At the ML-r²SCAN level, trigonal HfZr₂Ru₃ (P-3m1) shows a B/G of 2.06.
According to ML-r²SCAN+rVV10, LaNiP (I41md) has a B/G of 2.23.